crystal & space group & method & imaginary part of the interband dielectric function at 2 eV \\
\hline
Er2Zr3Si4 & P41212 & ML-DFT-r2SCAN & 17 \\
Ba$_4$BiI$_3$ & R$\bar{3}$m & ML-r2SCAN+rVV10 & 2.3 \\
Sc$_8$Ta$_4$Cr$_3$Au$_3$C$_6$ & Amm2 & ML-DFT-r2SCAN & 18 \\
Sc$_2$Ti$_2$GaIr$_2$Ru & Cmmm & ML-DFT-r2SCAN & 22 \\
ScRh$_4$Zn$_8$ & I4/mmm & ML-DFT-r2SCAN & 10 \\
Zr5Sc8TeH4S2 & P3m1 & ML-DFT-r2SCAN & 16 \\
Sc$_4$Co$_3$H & P4/mmm & ML-DFT-r2SCAN & 14 \\
BaAg2Ga5 & Immm & ML-DFT-r2SCAN & 25 \\
Y$_2$CaPd$_4$Si$_3$ & P$\bar{4}$m2 & ML-DFT-r2SCAN & 11 \\
Ba$_2$B & Cmcm & ML-DFT-r2SCAN & 7 \\
W$_5$Be$_4$B$_2$ & I4/mmm & ML-DFT-r2SCAN & 24 \\
YScPd$_4$Al$_2$ & P$\bar{6}$m2 & ML-DFT-r2SCAN & 7 \\
LaMgIn$_2$Cu$_3$Ir$_2$ & Cmcm & ML-DFT-r2SCAN & 17 \\
W$_8$Si & I4/mmm & ML-DFT-r2SCAN & 29 \\
SrTi$_3$Ge$_4$ & Fmmm & ML-r2SCAN+rVV10 & 17 \\
Nb12CoAl3 & P6/mmm & ML-DFT-r2SCAN & 29 \\